ML estimates (not calculations):

compound  space group  method  α_direct at λ = 589 nm [per μm]
CaO₂₄Sb₆Ti₄  R3̄  ML-r²SCAN shifted to the HSE06 gap  0.0
Mg₂NbO₆Y  R3  ML-r²SCAN shifted to the HSE06 gap  0.0